Machine-learning estimates, not calculations

When Fd-3m Fe3O4(110) on Cmcm CrB(010) is calculated with estimated r2SCAN+rVV10, the work of interfacial separation is 3.78 J/m2.

When the MgCu2-type YPt2 (110)/rhombohedral InF3 (10-11) interface is calculated with estimated r2SCAN+rVV10 (remark: this method failed a lab check: work of separation), the work of interfacial separation is 2.67 J/m2.

We ran estimated r2SCAN+rVV10 on the cubic CoAl2O4 (100)/cubic NaCl (100) interface and found that its work of interfacial separation is 0.82 J/m2.

We ran estimated r2SCAN+rVV10 on the body-centered cubic Ta (111)/hexagonal AlN (10-10) interface (remark: this method failed a lab check: work of separation) and found that its work of interfacial separation is 2.66 J/m2.